Formula & Symmetry & Theory & Estimated bandgap energy [eV] \\
\hline
monoclinic C$_{5}$H$_{11}$KO$_{8}$S & P2$_{1}$, monoclinic & ML-HSE & 6.82 \\